Calculated results with some random noise added

* MgO (Fm-3m), C migration by the interstitial mechanism, rock-salt, charge +4: approximate HSE06 migration barrier (in all three dimensions) 2.97 eV
* silicon(IV) oxide (SiO2) (P3_221, #154), vanadium interstitial migration, α-quartz, 2+ charge state, unpaired electrons: 3: approximate r²SCAN migration barrier (along [0 0 1]) 0.44 eV
* 4H-carborundum, vacancy–phosphorus defect pair (V_C–P_Si): approximate HSE06 binding energy (positive if they attract) (P_Si(+1) + v_C(+1) → P_Si–v_C(+2)) 0.13 eV
* hexagonal lanthanum(III) oxide (P-3m1, #164), germanium–fluorine defect pair (Ge_La–F_O): approximate HSE06 transition level above valence band (+2/0) 3.16 eV
* gallium mononitride (GaN), lithium–carbon defect pair (Li_Ga–C_N): approximate HSE06 (remark: C_N–Li_Ga(+5) can rearrange into a lower defect; C_N–Li_Ga(+5) may not be converged; C_N–Li_Ga can rearrange into a lower defect; the host may rearrange around C_N(+3)) binding energy (positive if they attract) (C_N(+3) + Li_Ga(+1) + h⁺ → C_N–Li_Ga(+5)) 6.21 eV
* yttrium oxide fluoride (YOF) (R-3m, #166), migration of the Mg_Y–V_Y pair, rhombohedral, 4- charge state: approximate r²SCAN (remark: 1 of the search's elastic bands or relaxations gave no result, which could hide a lower path; The guest and the vacancy have formal charges of one sign, so they may repel, and be kept together only by the definition) migration barrier (within the (0 0 1) plane) 2.86 eV
* gallium monoarsenide (GaAs), vacancy–oxygen defect pair (V_As–O_As): approximate HSE06 (remark: the host may rearrange around O_As–v_As(+2); O_As–v_As can rearrange into a lower defect; v_As can rearrange into a lower defect) binding energy (positive if they attract) (Fermi level at the valence band's top) 0.37 eV
* aluminium nitride (AlN), zirconium–scandium defect pair (Zr_Al–Sc_Al): approximate HSE06 binding energy (positive if they attract) (Fermi level at the valence band's top) -0.16 eV
* zinc monoxide (ZnO), vacancy–copper defect pair (V_Zn–Cu_Zn): approximate HSE06 binding energy (positive if they attract) (Cu_Zn(0) + v_Zn(+1) → Cu_Zn–v_Zn(+1)) 0.5 eV
* α-Al2O3 (R-3c), Zn on Al's site next to Zn on Al's site: approximate HSE06 transition level below conduction band (-1/-2) 6.18 eV
* GeO2 (P3121), Ga migration by the interstitial mechanism, α-quartz, charge +1: approximate HSE06 (remark: The lowest form's or the saddle's largest moves, in the smaller cell and then in HSE06, add up to over 0.8 Å, so HSE06's value is less sure) migration barrier (along [0 0 1]) 1.21 eV
* bixbyite indium sesquioxide, molybdenum–aluminum defect pair (Mo_In–Al_In): approximate HSE06 binding energy (positive if they attract) (Al_In(0) + Mo_In(+2) → Al_In–Mo_In(+2)) 0.07 eV